GaAs/Al0.1875In0.8125P heterojunction grown on InP(001) | ML-HSE06 + SOC (remark: this method failed a lab check) | conduction band offset Ec(In0.8125Al0.1875P) − Ec(GaAs) 0.3 eV
Au (space group Im-3m), dilute Ni solute | ML-r2SCAN | enthalpy of solution from the pure element 0.5 eV
HfTa5Ir6Al6 (space group Cm, No. 8) | ML-r2SCAN | formation energy -0.8 eV atom⁻¹
SrPd4In2Ga (space group R-3m), (0001) surface | ML-r2SCAN | work function Φ 2.1 eV
V2In3Cr4 (space group P-3m1, No. 164) | ML-r2SCAN | unscreened plasma frequency 2.3 eV
Al-Hf-Si-O-N glass (cation ratio Al:Hf:Si = 60:27:13, N/(N+O) = 0.5) | ML-r2SCAN (remark: a learned potential made the glass) | static relative permittivity εr 13
PdSn4–InAs(110) interface | ML-r2SCAN | interfacial energy per unit area (γ_int) 0.5 J m⁻²
NbIr3–AlN(0001) interface | ML-r2SCAN with HSE06 band edges (remark: this method failed a lab check) | ΦBn 3.4 eV
SrCu10O6 (space group Aea2) | ML-HSE06 | electronic dielectric constant 5.2
Na2BaCaCl6 (space group R3, No. 146) | ML-r2SCAN+rVV10 | effective mass (holes) 7 m_e
Li8Y2GeS9 (space group Cc, No. 9) | ML-r2SCAN | B0 43 GPa
Ge–Sb–S glass (39 at.% Ge, 36 at.% Sb and 25 at.% S) | ML-r2SCAN+rVV10 (remark: a learned potential made the glass) | Young modulus 40 GPa